B3Ge2O30Sn10V3 [Pm, No. 6]
functional: ML-r²SCAN+rVV10
effective mass of electrons: 5 m_e

InGaAs (In content 56.25%)/AlAs interface, pseudomorphic on InP(001)
functional: ML-HSE06 with spin–orbit coupling
remark: this method failed a lab check
CBM of AlAs relative to In0.5625Ga0.4375As: 0.6 eV

La2O14Si2V2Zr [P-1, No. 2], Eu substituting for La (Eu_La)
functional: ML-r²SCAN with HSE06 band edges
remark: further charges may be stable
acceptor level (0/1-) above E_v: 3.2 eV

LiNa3O22P2V6 [C2221, No. 20], Na interstitial migration, ion charge: 2, path: the easiest
functional: ML-r²SCAN on a learned potential's paths
diffusion energy barrier: 0.4 eV

CsPbScCl6 [P312]
functional: ML-r²SCAN+rVV10
E_f: -2.1 eV atom⁻¹

CrF5In2 [C2/c, No. 15]
functional: ML-HSE06
high-frequency relative permittivity: 4.0

C4TaTi3 [Pm-3m, No. 221]
functional: ML-r2SCAN
estimated energy band gap: 0.0 eV

Fe0.69B0.15Co0.12Ga0.04 metallic glass
functional: ML-r2SCAN
remark: a learned potential made the glass
per-atom formation energy: 0.0 eV atom⁻¹

TaBP2N6 [P1]
functional: ML-r2SCAN
G: 120 GPa

W (110) [Im-3m] grown on orthorhombic AlInN2 (010) [wurtzite (10-10)]
functional: ML-r²SCAN+rVV10
remark: this method failed a lab check
work per unit area to separate the interface into two free surfaces: 3.2 J/m2

Ga12Pt8SnY [Fm-3m, No. 225]
functional: ML-r2SCAN
intraband plasma frequency: 4.7 eV

a-Hf0.5La0.36Sn0.14O1.82
functional: ML-r²SCAN+rVV10
remark: a learned potential made the glass
gravimetric density: 7.8 g/cm^3

Br4F8La2Te3Y4 [P1, No. 1]
functional: ML-r2SCAN
ε(0): 14

Sr3InSe4Cl [I4/mcm], (112) surface
functional: ML-r2SCAN
ionisation energy: 5.6 eV

Mg5Pt4Y9 (1 1 1) surface [P4/mmm, No. 123]
functional: ML-RPBE
H adsorption energy (RPBE): -0.8 eV

Sn6SbP8 [P21/c]
functional: ML-r2SCAN
bulk modulus K: 46 GPa

Cd2SeTe (110) covered by TiAl
functional: ML-r2SCAN
interface energy per unit area: 0.5 J/m2

Br3Ge2I [P-1, No. 2]
functional: ML-r²SCAN+rVV10
effective mass of a hole (m*_h): 1.5 m_e

Cd3Cu on ZrO2, with 2 interfacial O atoms per nm²
functional: ML-r2SCAN
remark: a learned potential made the glass
unrelaxed work of separation: 1.9 J/m2

Cd solute in Ti at 550 K
functional: ML-r2SCAN
grain boundary segregation free energy: -0.3 eV

In0.0625Al0.75Ga0.1875As/In0.1875Al0.8125As0.5P0.5 interface, pseudomorphic on In0.375Ga0.625P(001)
functional: ML-HSE06 with spin–orbit coupling
remark: this method failed a lab check
CBM of In0.1875Al0.8125As0.5P0.5 relative to In0.0625Al0.75Ga0.1875As: -0.1 eV

RbPF6 [R-3], (11-20) surface
functional: ML-r²SCAN+rVV10
ionisation energy: 9.6 eV

a-Te0.51Si0.49Ox
functional: ML-r²SCAN+rVV10
remark: a learned potential made the glass
E: 53 GPa

F6NaRb2Tl [Fm-3m, No. 225]
functional: ML-r2SCAN
effective mass of a hole (m*_h): 5 m_e